Machine-learning estimates (not calculations).

| Compound | Space group | Functional | Result |
|---|---|---|---|
| triclinic C₁₁H₁₆FKO₃ | P-1, No. 2 | ML-r2SCAN + spin-orbit coupling | conduction spin splitting coefficient α 0.000 eV Å |
| tetragonal Ag₂MgSiTe₄ | I-42m, No. 121 | ML-r²SCAN | r2SCAN gap without the coupling 1.0 eV |
| cubic protactinium cobalt silicide (Pa₆Co₁₆Si₇) | Fm-3m, No. 225 | ML-r²SCAN | vibrational free energy (298 K) -4 meV/atom |
| Np3O7F | Cmmm | ML-r2SCAN+U | net magnetic moment 0.15 μB/atom |
| HfS₂(0001)/ScPdSb(100) stack, coincidence cell 3 | - | ML-r2SCAN+rVV10 with HSE06 band edges | conduction offset (film less substrate) -0.2 eV |
| rhombohedral lithium palladium sulfide (LiPd₂S₃) | R-3m, No. 166 | ML-HSE06 | reflectance below the gap 0.29 |
| tetragonal Sr₂CuMnO₃S | P4/nmm, No. 129 | ML-r²SCAN | lead of parallel spins over the best other order -3 meV per magnetic atom |
| orthorhombic intermetallic Tm₂Co₂Al | Immm, No. 71 | ML-r²SCAN | interband ε2 (1.5 eV) 25 |
| monoclinic MnAsS₄ | P2/m, No. 10 | ML-r2SCAN+rVV10 | Young's modulus 65 GPa |
| KLaSiSe4 | P21 | ML-r2SCAN+rVV10 and r2SCAN | largest harvesting figure 0.8 GPa |
| orthorhombic Li(TeO₄)F | Pnma, No. 62 | ML-r2SCAN shifted to the HSE06 gap | onset of direct absorption at 1 per μm 4.3 eV |
| CaLaCu2 | P4/mmm | ML-r²SCAN | Curie Weiss temperature 83 K |
| Ti4GaN3 | P63/mmc | ML-r²SCAN | elastic constant (C12) 107 GPa |
| orthorhombic In₂Bi₃As₄Se₁₂ | Imma, No. 74 | ML-r2SCAN+rVV10 | elastic constant (C11) 66 GPa |
| Y3HfZr3AlC4 | R-3m | ML-r²SCAN | states at the Fermi level 0.35 per eV per atom |
| tetragonal calcium palladium gold arsenide (Ca₂Pd₃AuAs₄) | P-4m2, No. 115 | ML-r²SCAN | absorption of a small sphere in water (400 to 700 nm) 26 μm²/μm³ |